Estimates for ideal, clean interfaces

ML-predicted r2SCAN+rVV10 run on SiO2(001) [P4_12_12] covered by Ti2GaC(0001) [P6_3/mmc] (remark: this method failed a lab check: work of separation) finished: work of interfacial separation = 3.09 J/m²
ML-predicted r2SCAN+rVV10 run on Ge(100) [Fd-3m] covered by Ru(10-10) [P6_3/mmc] (remark: this method failed a lab check: work of separation) finished: work of interfacial separation = 3.62 J/m²